Estimates, from a fitted model

Each compound, then its ML-estimated band gap [eV]
O7F5, 3.9
BaLiPSe4, 2.6
cubic Cr1.59Rh1.41O4 (space group Fd-3m), 1.7
Na2In2SnO6, 3.4
Nb2CdPb3O9, 3.3
orthorhombic Tb2VFe0.98Sb0.02O6 (space group Pnma), 1.0
ZnH18I2O9, 4.6
Be0.99Zn0.01O (space group P63mc), 10.3
Rb2SnBr3Cl2.94O0.06, 3.0
GeS0.23Se0.77, 1.3
cubic Nb0.8Ta0.2Cu3Se4 (space group P-43m), 2.2
RbPW2O9, 3.5
Na2Zn3Sn2Se8, 2.1
CdCo(IO3)4, 3.1
Yb1.95Ga0.05HgS4, 2.1
CaTaGaSe5, 1.3
Ba2Ge0.2Si0.8, 0.61
Sr2Ca0.92Ba0.08Se3, 3.7
K2Li5HO4, 5.2
CdAs4O9, 4.0
Ga4SiTeAs2, 1.4
Mn0.05Sr2.95SiO5, 4.7
Sn0.92Ti0.08O2, 3.9
Cu2Fe2SiSe6, 0.9
NaGaGe3S8, 3.1
orthorhombic LiMg2FeO4 (space group Pmn21), 2.6
Na3.85Li0.15MgGe2Se6, 2.5
SmSeBTe2, 1.2
Be(SnP)3, 0.9
CrCoPO5, 3.1
In2LiBi(IO2)2, 2.7
Sr2In2Se5, 2.2